Surrogate-model predictions

HfZrO4 [Pc], first-neighbour pair formed by a single Cu interstitial and substitutional La on the Hf site, an ordered alloy by estimated HSE06 (remark: shallow levels aren't counted) -> CBM-referenced depth of ε(0/-2) 0.75 eV
2H-MoS2 [P63/mmc], Ta_Mo-Ti_Mo complex by ML-predicted HSE06 -> binding energy for Ta_Mo(-1) + Ti_Mo(-1) → Ta_Mo–Ti_Mo(-2) -0.48 eV
wurtzite GaN, substitutional Te on the N site paired with Be on the Ga sublattice at nearest-neighbour distance by estimated HSE06 -> pair binding energy at total charge +3 2.19 eV
In0.5Ga0.5As, with In and Ga in alternate (001) planes (the real alloy is mostly random), 1NN complex of the P-on-In substitution with the Ga vacancy by ML-predicted HSE06 -> binding energy of the neutral pair 2.06 eV